Machine-learning estimates, not calculations

m-zirconia, pair made of P substituting for Zr and N substituting for O by surrogate DFT-HSE06 (remark: shallow levels aren't counted) -> transition level above valence band (+3/0) 1.9 eV